Machine-learning estimates, not calculations

compound, space group, system, theory, result
monoclinic HfO2, -, Be–C defect pair (Be(Hf)–C(O)), ML-HSE06 hybrid DFT, binding energy of the complex (energy released on pairing) for EF at the CBM -0.96 eV
β-Si3N4, -, C–Y defect pair (C(Si)–Y(Si)), ML-estimated HSE06 hybrid DFT, binding energy of the complex (energy released on pairing) for EF at the VBM 1.45 eV
α-quartz SiO2, P3221, Cd on Si's site next to I on O's site, ML-estimated HSE06 hybrid DFT, binding energy of the complex (energy released on pairing) for EF at the VBM 4.43 eV
wurtzite GaN, "P63mc, hexagonal", pair made of S substituting for N and vanadium at an interstitial site, estimated HSE06 hybrid DFT, binding energy of the complex (energy released on pairing) for (S(N)-vanadium(i))^{•••} formed from S(N)^{•} + vanadium(i)^{••} -1.17 eV
beta-Ga2O3, C2/m, Zr on Ga's site next to interstitial Li, surrogate HSE06 hybrid DFT, binding energy of the complex (energy released on pairing) for neutral defects -0.39 eV
baddeleyite (ZrO2), -, Ga–Ga defect pair (Ga(O)–Ga(Zr)), surrogate HSE06 hybrid DFT, binding energy of the complex (energy released on pairing) for EF at midgap 2.47 eV
c-In2O3, -, Sn–N defect pair (Sn(In)–N(i)), ML-estimated HSE06 hybrid DFT, binding energy of the complex (energy released on pairing) for (Sn(In)-N(i))^{•} formed from Sn(In)^{•} + N(i)^{×} 0.1 eV
hexagonal BN, -, As–Ti defect pair (As(B)–Ti(B)), ML-HSE06 hybrid DFT, binding energy of the complex (energy released on pairing) for (As(B)-Ti(B))^{••} formed from As(B)^{•} + Ti(B)^{•} -0.12 eV
θ-Al2O3, "C2/m, monoclinic", C–vacancy defect pair (C(O)–V(Al)), ML-HSE06 hybrid DFT, binding energy of the complex (energy released on pairing) for (C(O)-V(Al))^{••} formed from C(O)^{•••} + V(Al)′ 6.93 eV
wurtzite ZnO, P63mc, Mn on Zn's site next to N on O's site, ML-HSE06 hybrid DFT, binding energy of the complex (energy released on pairing) for EF at the VBM -0.27 eV